Estimates, from a fitted model

# ML-estimated highest phonon frequency [cm-1]; ML-estimated atomic volume [Å³]; ML-estimated enthalpy of formation [eV atom⁻¹]; ML-estimated Debye temperature [K]
Li2GdZnBr7, 288 27.5 -1.76 162
Li₂H₉Re, 1987 8.49 -0.20 367
Rb₂Cu₃Si₅S₁₄, 631 23.1 -0.89 245
CdAg₂GeTe₄, 222 31.0 -0.19 162
TbV₂FeO₈, 911 13.17 -2.62 425
Ba0.75Ca0.25F2, 344 17.66 -4.20 315
Sr₃Al₂As₃.₆P₀.₄, 385 26.3 -1.09 279
MnNi₆Se₈, 267 17.15 -0.40 273
Gd2BC (C2/m), 680 18.59 -0.51 283
Mg₀.₉₉₄Cr₁.₆₇Al₀.₀₀₃O₄.₃₃₁ (Fd3̄m, cubic), 740 10.39 -2.43 596
Cs₂Pd₀.₉₂Cu₀.₀₈Cl₆, 352 29.7 -1.41 137
Ba2LaTaO6 (Fm-3m), 792 16.12 -3.41 325
RbRhC₂, 1869 22.6 0.08 217
Pb₂WS₅O₁₂, 1112 15.12 -1.40 234
Mg₃SO₆, 1188 11.26 -2.64 620
Mg₀.₆₄Cr₂.₃₆O₄ (Fd3̄m, cubic), 668 10.23 -2.54 631
Sr₃CdAg₁₈N₂O₁₈, 797 15.32 -0.71 187
La₂Cd₂H₄O₇, 2425 11.78 -2.04 321
CuN₂.₂O₀.₈ (I4/mcm, tetragonal), 1857 12.82 0.14 244
NdAsSe, 224 23.8 -1.63 281
Lu2Sn2Se7, 233 26.4 -1.12 189
SrRu0.9V0.1O3, 699 12.24 -2.16 408
CaAsS₃, 429 23.0 -1.06 277
C₈OF₄, 2230 11.90 -0.54 251
Ba₃Ta₂Zn₀.₆₁Cd₀.₃₉O₉, 825 14.03 -3.13 349
Eu₃Al₂H₆SeO₈F₈, 1880 10.74 -2.71 394
Cs₂LiMn(WAs)₆, 373 22.3 -0.27 198
thallium(I) orthovanadate (I4̄3m, cubic), 791 19.27 -1.55 159
YFe₃(CoO₃)₄, 666 9.58 -1.80 586
SrGeAs₂O₈, 961 13.09 -1.99 420
Al₀.₁₂Ga₀.₃₈In₀.₅P₀.₇As₀.₃, 408 23.4 -0.43 331
LiAlO14, 1419 13.17 -0.53 349